Machine-learning estimates, not calculations

Within surrogate r²SCAN+rVV10, Al3Sc(111) on an Al2O3(11−20) (corundum type) substrate (remark: this method failed a lab check: a work of adhesion's change between two substrates) is found to have a work of separation of 1.26 J/m².
Within surrogate r²SCAN+rVV10, Au(001) on Si2N2O(010) (sinoite structure) (remark: this method failed its lab check) is found to have a work of separation of 1.34 J/m².
Within surrogate r²SCAN+rVV10, BaNbO3(100) on top of Li(111) is found to have a work of separation of 1.49 J/m².
TaS2(0001) on top of Ta3N5(110) was studied in surrogate r²SCAN+rVV10 (remark: this method failed a lab check: work of separation), where its work of separation equals 0.75 J/m².